Estimates for ideal, clean interfaces

{"compound": "Fd-3m ZnAl2O4(100) deposited on I41/a BaMoO4(001)", "method": "ML-r2SCAN+rVV10", "work of interfacial separation [J m-2]": 1.92}